Predictions of a model fitted to DFT for materials that may not exist

The (111) face of Y5Te [P4/mmm] was studied in ML-r²SCAN+rVV10, where its work function equals 3.24 eV.
Within ML-r2SCAN, the (150) face of NaLa3NbPdO3 [Cmcm] is found to have a work function of 2.41 eV.
The (001) face of Cu2PdSiSe4 [I-42m] was studied in ML-r2SCAN, where its work function equals 5.18 eV.
The (110) face of Zr32C31 [Pm-3m] was studied in ML-r2SCAN, where its work function equals 3.58 eV.
Within ML-r2SCAN, the (001) surface of Ti11S4 [P2/m] is found to have a work function of 3.72 eV.
The (110) face of Sc2Ta2Ru [I4/mmm] was studied in ML-r2SCAN, where its work function equals 4.09 eV.
Within ML-r²SCAN+rVV10, the (31-1) face of Ti8NiSb2 [C2/m] is found to have a work function of 3.92 eV.
The (010) face of AlB [Cmcm] was studied in ML-r2SCAN, where its work function equals 4.05 eV.
Within ML-r2SCAN, the (110) face of CsCo4Ge3 [P4/mmm] is found to have a work function of 3.08 eV.
The (01-13) face of Y2Pd4GaPb [P-3m1] was studied in ML-PBEsol, where its work function equals 3.80 eV.
The (112) face of Dy4Hf6GaS11 [Cmcm] was studied in ML-r2SCAN, where its work function equals 3.36 eV.
Within ML-r2SCAN, the (310) face of Sr3InN [C2/m] is found to have a work function of 2.77 eV.
Within ML-r2SCAN, the (11-1) face of SnGe [P2_1/m] is found to have a work function of 4.50 eV.
The (211) surface of BaRh2Ge4 [I4/mmm] was studied in ML-r2SCAN, where its work function equals 3.53 eV.
The (10-12) face of TiNbC2 [P6_3/mmc] was studied in ML-r2SCAN, where its work function equals 4.08 eV.
Within ML-r²SCAN+rVV10, the (11-22) face of Sc5Ga3 [P6_3/mcm] is found to have a work function of 3.61 eV.